At the ML-r2SCAN+rVV10 with HSE06 band edges level, cubic SrTiO3(100) covered by orthorhombic AgCu2PS4(110) shows a VBO (AgCu2PS4 relative to SrTiO3) of 1.4 eV. At the ML-r2SCAN with HSE06's shift level, a-As0.38Sb0.21Se0.41 (remark: a learned potential made the glass; this method failed a lab check) shows an estimated Tauc-plot optical bandgap of 1.2 eV. At the ML model of a dielectric-dependent hybrid+SOC level, the junction between PbSn0.75Hf0.25O3 and CaSnO3, coherently strained to (001)-oriented GdScO3 (remark: this method failed a lab check) shows a VBO (PbHf0.25Sn0.75O3 relative to CaSnO3) of 1.3 eV. According to ML-r2SCAN+rVV10 with HSE06 band edges, Ca(001) on a Hf-terminated SrHfO3(010) substrate has an n-type Schottky barrier height of 0.7 eV. According to ML-r2SCAN+rVV10, Cs2PtBr2Cl2 [#65] has a hole mass of 7 m0. According to ML-HSE06+SOC, the junction between In0.75Al0.1875Ga0.0625As and Al0.625In0.375Sb, coherently strained to (001)-oriented InAs (remark: this method failed a lab check) has a VBO (In0.75Al0.1875Ga0.0625As relative to In0.375Al0.625Sb) of -0.5 eV. According to ML-r2SCAN, from the Fermi surface, Ce3Al9Sb3Ru4 [#6] has a mean plasma frequency of 1.6 eV. At the ML-r2SCAN with HSE06 band edges level, H-terminated diamond(111) contacted by ScNiSi (remark: this method failed a lab check) shows an n-type Schottky barrier height of 4.6 eV. According to ML-r2SCAN+rVV10 with HSE06 band edges, orthorhombic Li2PdO2(001) covered by wolframite-type InNbO4(110), coincidence cell 2 has a VBO (InNbO4 relative to Li2PdO2) of -1.8 eV. At the ML-r2SCAN+rVV10 level, a-Ge0.75Al0.25O1.875 (remark: a learned potential made the glass) shows a density of 3.6 g/cc. According to ML-r2SCAN meta-GGA, HfAg3Sn2BiPd [Pnma] has a formation energy of -0.1 eV/atom. According to ML-r2SCANh, Rb3ScO3 [#12] (remark: without LO-TO splitting) has a highest phonon wavenumber at q = 0 (without LO–TO splitting) of 646 cm⁻¹. At the ML-r2SCAN meta-GGA level, CdBeS2 [#122] (300 K) shows a lattice thermal conductivity κ_pure of isotopically pure material of 9 W m⁻¹ K⁻¹. At the ML model of a dielectric-dependent hybrid+SOC level, the junction between β-Al0.5In0.25Ga1.25O3 and β-Al1.5In0.25Ga0.25O3, coherently strained to (−201)-oriented β-Ga2O3 (remark: this method failed a lab check) shows a VBO (β-Al0.5In0.25Ga1.25O3 relative to β-Al1.5In0.25Ga0.25O3) of 0.3 eV. At the ML-HSE06 hybrid DFT level, amorphous Sb66Hf28Ta6 oxynitride with 9% N (remark: a learned potential made the glass) shows an estimated bandgap with tail states of 3.4 eV. At the ML-r2SCAN meta-GGA level, Mg2GaSbN4 [#31] shows an ε(0) of 9. At the ML-r2SCAN+rVV10 with HSE06 band edges level, wurtzite-stannite Cu2CdSiSe4(110) covered by orthorhombic KCuO2(010) shows a VBO (KCuO2 relative to Cu2CdSiSe4) of -0.2 eV. At the ML-r2SCAN+rVV10 and HSE06 level, Y4SrSe7 [#176] shows an electronic contribution to the dielectric constant of 6.3. According to ML-r2SCAN+rVV10 and PBEsol+U, Ba3Ce3AlGa2S12 [P21/m] has an ε(0) of 15. At the ML-r2SCAN, quasi-harmonic to first order level, Pr3Ga5O12 garnet shows a mean linear thermal expansion coefficient at 300 K from r2SCAN of 7 ×10⁻⁶ K⁻¹. At the ML-r2SCAN+rVV10 level, monoclinic Ba2TiO4(010) deposited on cubic Rb2S(110) (remark: this method failed a lab check) shows a work of separation W_sep of 0.7 J m⁻². According to ML-r2SCAN+rVV10, cubic BaO(100) deposited on 4H SiC(11-20) (remark: this method failed a lab check) has a work of separation W_sep of 2.1 J m⁻². According to ML-r2SCAN meta-GGA, Zn4B6O12Se [#123] has an ε(0) of 8. At the ML-r2SCAN+rVV10 level, the (01-18) surface of MgAuScO3 [#166] shows an ionization energy of 4.8 eV. At the ML-r2SCAN meta-GGA level, the (100) surface of CaB2O4 [#82] shows a γ_surf of 0.8 J m⁻². According to ML-r2SCAN meta-GGA, FrCu3O(SO4)2Cl [#2] has a conduction-band effective mass of 15 m0. At the ML-r2SCAN meta-GGA level, Si and Mn on each other's sites in V2Mn3Si [Cmmm] (charge: 0) shows an E_f (close antisite pair) of 0.7 eV. At the ML model of a dielectric-dependent hybrid+SOC level, the junction between β-Al0.25Sc0.25Ga1.5O3 and β-AlGaO3, coherently strained to (−201)-oriented β-AlIn0.25Ga0.75O3 (remark: this method failed a lab check) shows a CBO (β-AlGaO3 relative to β-Al0.25Sc0.25Ga1.5O3) of 0.5 eV. At the ML-r2SCAN meta-GGA level, SrAu2Zn6 [#123] shows a K0 of 77 GPa. According to ML-r2SCAN+rVV10 with HSE06 band edges, P63/mmc Mg(0001) on F-43m GaN(110) (remark: this method failed a lab check) has an n-type Schottky barrier height of 0.9 eV. According to ML-r2SCAN+rVV10, orthorhombic Mo2C(111) deposited on cubic CdTe(100) (remark: this method failed a lab check) has a work of separation W_sep of 2.1 J m⁻². At the ML-HSE06 hybrid DFT level, the (10-1) surface of CaHgP2O7 [#2] (from the bulk band edges) shows an ionization energy of 8.1 eV.